Estimates, from a fitted model

For each compound: ML-estimated polycrystalline bulk modulus [gigapascals]; ML-estimated formation enthalpy [eV/atom]; ML-estimated characteristic Debye temperature [K]; ML-estimated thermal conductivity [W m⁻¹ K⁻¹]
KZr12N6 | 145 -1.31 383 15
Fe1.92O0.99S0.081Mo0.009 | 140 -0.87 381 3.5
SrCdSn | 40.3 -0.52 224 1.7
EuAgO2 | 94 -2.19 248 4.2
Re3O (P-6m2, hexagonal) | 350 -0.36 389 32
BaCo0.03Fe1.97As2 | 68 -0.62 296 2.4
Sb7.4Ge4.6Ni4 | 93 -0.19 279 21
Yb6Sm2Ti6H6O27 | 141 -3.15 472 2.7
Na7Ga3S8 | 30.5 -1.23 279 1.6
TeCl2 | 14.9 -0.51 148 1.2
Cr2PC | 205 -0.38 662 16
Te2AsS | 16.6 -0.07 148 1.3
Mo5PtN2 | 339 -0.33 411 12
GaNTi3 | 168 -1.09 514 16
Li2Tc2MoWSe12 | 37.9 -0.57 194 1.9
ordered Sn0.5Si0.5O2 | 133 -2.50 571 20
C0.85Ge0.15 | 297 0.31 1292 300
Ag4Sr3Ge2N6 | 88 -0.30 306 2.1
H5Si3 | 11.7 0.07 337 10
In0.539Nb3Te3.6Se0.4 | 77 -0.57 220 1.5
FeTe0.9016Se0.0184 | 34.4 -0.15 194 2.7
AlSb0.96Ag0.04 | 55 -0.25 277 15
Pm2Se3 (Im-3m, cubic) | 75 -2.12 248 1.4
C2La2Pb2S6Se3 | 36.8 -0.92 194 0.73